{"formula": "amorphous Hf₂₉.₅Sr₂.₇Zr₂.₁O₆₅.₈", "xc": "ML-r2SCAN+rVV10", "remark": "a learned potential made the glass", "Young's modulus [GPa]": 139}